Crystal  Symmetry  Method  Resistivity times mean free path along best axis [×10⁻¹⁶ Ω m²]
La2RhCu  Amm2, No. 38  ML-r2SCAN  11.8